Q: What does ML-r2SCAN meta-GGA give for Mn7GaC2 (#123)?
A: The d ln μ/d ln V of the magnetic moment μ is 0.86.